Machine-learning estimates, not calculations

argutite (GeO$_2$), H$_{\mathrm{i}}$–Na$_{\mathrm{Ge}}$ pair by ML-predicted HSE06 (remark: shallow levels aren't counted) => transition level above valence band (+2/+1) 0.1 eV
SiC (space group P63mc), Hf migration by the vacancy mechanism, 4H, on Si's site, paired with a vacancy of Si, charge +1 by surrogate HSE06 => migration barrier 5.81 eV
rutile TiO$_2$ (space group P4$_2$/mnm, tetragonal), Si$_{\mathrm{O}}$–Be$_{\mathrm{Ti}}$ pair by surrogate HSE06 (remark: shallow levels aren't counted) => transition level above valence band (-2/-3) 3.02 eV
AlN (space group P63mc), Ni migration by the vacancy mechanism, wurtzite, on Al's site, paired with a vacancy of Al, charge -2 by ML-estimated r²SCAN => migration barrier 2.48 eV
Sc2O3 (space group Ia-3), Fe migration by the interstitial mechanism, bixbyite, charge +3 by ML-estimated r²SCAN => migration barrier 1.65 eV
HfSiO4 (space group I41/amd), Ga on Hf's site next to P on Si's site by estimated HSE06 (remark: shallow levels aren't counted) => transition level above valence band (0/-2) 5.84 eV
HfZrO4 (space group Pc), Fe on Zr's site next to Re on Hf's site, an ordered alloy by surrogate HSE06 (remark: shallow levels aren't counted) => transition level above valence band (-3/-4) 5.11 eV
zinc-blende AlAs (space group F-43m), Cu on Al's site next to interstitial Co by ML-estimated HSE06 (remark: shallow levels aren't counted) => transition level above valence band (0/-1) 0.59 eV
ZrSiO$_4$ (space group I4$_1$/amd, tetragonal), As$_{\mathrm{i}}$ diffusion, zircon-type, 1+ charge state by ML-estimated r²SCAN => migration barrier 0.55 eV
2H-WSe$_2$ (space group P6$_3$/mmc, hexagonal), O$_{\mathrm{Se}}$–Mn$_{\mathrm{W}}$ pair by ML-HSE06 => binding energy (positive if they attract) (Mn_W(+1) + O_Se(0) → Mn_W–O_Se(+1)) 0.01 eV
monoclinic ZrO2 (space group P21/c), vacancy of O next to interstitial Li by estimated HSE06 => binding energy (positive if they attract) (Fermi level at the host's own trapped hole's level) -0.11 eV
hexagonal BN, K$_{\mathrm{i}}$–O$_{\mathrm{N}}$ pair by ML-estimated HSE06 => binding energy (positive if they attract) (O_N(0) + K_i(-1) → O_N–K_i(-1)) 2 eV
Si$_3$N$_4$ (space group P6$_3$/m, hexagonal), Zn$_{\mathrm{i}}$ diffusion, β-phase, 2+ charge state by estimated r²SCAN => migration barrier 0.04 eV
HfO$_2$ (space group Pca2$_1$, orthorhombic), Sn$_{\mathrm{Hf}}$–S$_{\mathrm{O}}$ pair by ML-predicted HSE06 => binding energy (positive if they attract) (Fermi level at mid-gap) 0.65 eV
CdTe (space group F-43m), F migration by the vacancy mechanism, zinc-blende, on Te's site, paired with a vacancy of Te, charge +3 by ML-r²SCAN => migration barrier 1.15 eV
alpha-Al$_2$O$_3$, Y$_{\mathrm{Al}}$–K$_{\mathrm{Al}}$ pair by estimated HSE06 => binding energy (positive if they attract) (Fermi level at the conduction band's bottom) 0.25 eV
MgO (space group Fm-3m), P on Mg's site next to interstitial Ni by ML-HSE06 => binding energy (positive if they attract) (P_Mg(-2) + Ni_i(0) + e⁻ → P_Mg–Ni_i(-3)) 2.25 eV
bixbyite Y$_2$O$_3$, B$_{\mathrm{Y}}$–Al$_{\mathrm{Y}}$ pair by ML-HSE06 => binding energy (positive if they attract) (Fermi level at mid-gap) 0.58 eV
wurtzite GaN (space group P63mc), Hf on Ga's site next to interstitial C by ML-estimated HSE06 => binding energy (positive if they attract) (Hf_Ga(+1) + C_i(-1) → Hf_Ga–C_i(0)) 1.23 eV
InGaZnO$_4$ (space group P2/m, monoclinic), Br$_{\mathrm{O}}$–Ag$_{\mathrm{Ga}}$ pair, ordered mixed crystal by ML-HSE06 => binding energy (positive if they attract) (Ag_Ga(-1) + Br_O(+1) → Ag_Ga–Br_O(0)) 1.18 eV
InP, Si$_{\mathrm{In}}$–As$_{\mathrm{In}}$ pair by estimated HSE06 => binding energy (positive if they attract) (As_In(+2) + Si_In(+1) → As_In–Si_In(+3)) -0.5 eV
monoclinic Ga$_2$O$_3$, pair made of a vanadium interstitial and zinc on the gallium site by ML-estimated HSE06 (remark: shallow levels aren't counted) => transition level above valence band (+2/+1) 2.48 eV
YOF (space group R$\bar{3}$m, rhombohedral), Zr$_{\mathrm{i}}$ diffusion, rhombohedral, neutral charge state by estimated r²SCAN => migration barrier 1.66 eV
Ge, interstitial vanadium diffusion, neutral charge state by ML-estimated HSE06 => migration barrier 1.1 eV